{"compound": "BaC2O2P2", "space_group": "R-3c, no. 167", "method": "ML-r2SCAN meta-GGA", "hole mass [m_e]": 3.02}
{"compound": "FeVTi7Ge7O32", "space_group": "I4_1md, no. 109", "method": "ML-r2SCAN+rVV10", "hole mass [m_e]": 1.98}
{"compound": "Mo3Al3Nb3S14O7", "space_group": "P2_1, no. 4", "method": "ML-r2SCAN+rVV10", "hole mass [m_e]": 2.84}
{"compound": "SrMn(BO3)2", "space_group": "R-3", "method": "ML-r2SCAN meta-GGA", "hole mass [m_e]": 3.7}
{"compound": "BaWO4", "space_group": "Cmmm, no. 65", "method": "ML-r2SCAN+U", "hole mass [m_e]": 2.42}
{"compound": "LuBa2Si2O2Se4F3", "space_group": "P4/mmm, no. 123", "method": "ML-r2SCAN meta-GGA", "hole mass [m_e]": 0.87}
{"compound": "CuCsICl", "space_group": "Cmcm, no. 63", "method": "ML-r2SCAN+rVV10", "hole mass [m_e]": 2.30}
{"compound": "WLi3RbO5", "space_group": "Cc, no. 9", "method": "ML-r2SCAN meta-GGA", "hole mass [m_e]": 7.8}